Estimated by a model fitted to DFT

tetragonal CoGa3(001)/cubic ErNiSb(110); ML-estimated r2SCAN+rVV10 (remark: this method failed a lab check: work of separation); work of separation 2.34 J/m²
hexagonal Be(10-10)/cubic La(111); ML-estimated r2SCAN+rVV10; work of separation 2.99 J/m²
orthorhombic BaZnOS(010)/monoclinic Gd3BiO3(100); ML-estimated r2SCAN+rVV10; work of separation 1.07 J/m²
Pm-3m ScPt(110) on Pm-3m HoTl(111); ML-estimated r2SCAN+rVV10; work of separation 2.26 J/m²